Machine-learning estimates, not calculations

When Re on Hf's site next to Ta on Hf's site in HfO2 (Pca21) is calculated with surrogate HSE (remark: shallow levels aren't counted), the charge-state transition level (-5/-6) referenced to the VBM is 5.73 eV.
When interstitial Co next to interstitial vanadium (V, which isn't a vacancy) in diamond cubic Si (Fd-3m) is calculated with surrogate HSE (remark: shallow levels aren't counted), the charge-state transition level (+2/+1) referenced to the VBM is 0.45 eV.